Machine-learning estimates for known or invented materials (not first-principles results)

ML-r2SCAN predicts that a Be3Ru gate on a-ZrO2 (remark: a learned potential made the glass; this method failed a lab check) has a WF_eff of 3.76 eV.

ML-r2SCAN predicts that a Ga3La gate on a-Al2O3, interfacial oxygen 4.5 nm⁻² (remark: a learned potential made the glass; this method failed a lab check) has a WF_eff of 3.78 eV.